crystal; space group; case; functional; swap energy ΔE_swap for two nearby atoms [eV]
ZnNi2In; Fm-3m; In and Zn on each other's sites, charge: 0; ML-r2SCAN meta-GGA; 0.10
Au₂Pd₈Bi₉Zr; I4̄; Pd–Bi exchange defect, charge: 0; ML-r2SCAN meta-GGA; 1.95
Rh₇Pd₂Fe₉InLa₂; Cmmm; In–Pd exchange defect, charge: 0; ML-r2SCAN meta-GGA; 0.28
chalcopyrite AlGaN₂; -; Al–Ga exchange defect, charge: 0; ML-r2SCAN meta-GGA; 0.09
Y₂Ca₃O₆; I4/mmm; Ca–Y exchange defect, charge: 0; ML-r2SCAN meta-GGA; 0.40
AgRb₅P₂; R3̄m; Ag–Rb exchange defect, charge: 0; ML-r2SCAN meta-GGA; 1.56
Ni₃P; Pnma; Ni–P exchange defect, charge: 0; ML-r2SCAN meta-GGA; 2.60
Cd₄Te₃Se; P4̄3m; Te–Cd exchange defect, charge: 0; ML-r2SCAN+rVV10; 3.95
MgGeN₂; Pna2₁; Ge–Mg exchange defect, charge: 0; ML-r2SCAN meta-GGA; 2.39
CuPd₃Ni₂; P42₁2; Ni–Cu exchange defect, charge: 0; ML-r2SCAN meta-GGA; -0.05
TiAg₂Tl₂S₄; P4₂/mcm; Ti–Tl exchange defect, charge: 0; ML-r2SCAN meta-GGA; 2.94
CuSr₂LiP₂; P1̄; Cu–Li exchange defect, charge: 0; ML-r2SCAN+rVV10; 0.44
Ca3In4Ge2; P-62m; Ca and In on each other's sites, charge: 0; ML-r2SCAN meta-GGA; 1.01
PdZn₄Mg; F4̄3m; Mg–Pd exchange defect, charge: 0; ML-r2SCAN meta-GGA; 0.87
MnZrGe₂; Immm; Mn–Ge exchange defect, charge: 0; ML-r2SCAN meta-GGA; 1.90
Al₄Rh; C2/c; Rh–Al exchange defect, charge: 0; ML-r2SCAN meta-GGA; 1.86
Zn8TeSe7; F-43m; Te and Zn on each other's sites, charge: 0; ML-r2SCAN meta-GGA; 5.62
Cr₄Nb₂Si₉; I4₁/amd; Si–Cr exchange defect, charge: 0; ML-r2SCAN meta-GGA; 2.63
Sr₅B₂As; I4/mcm; B–Sr exchange defect, charge: 0; ML-r2SCAN meta-GGA; 4.14
PtSr₄N; Cm; Sr–Pt exchange defect, charge: 0; ML-r2SCAN meta-GGA; 3.19
ScAg₃O₃; P1̄; Sc–Ag exchange defect, charge: 0; ML-r2SCAN meta-GGA; 2.02
La2PdAgAs2O2; P-4m2; Ag and Pd on each other's sites, charge: 0; ML-r2SCAN meta-GGA; 0.05
Lu₅TeS₅; C2/m; S–Te exchange defect, charge: 0; ML-r2SCAN meta-GGA; -0.19
IrScF₆; P2/c; Ir–Sc exchange defect, charge: 0; ML-r2SCAN+rVV10; 0.13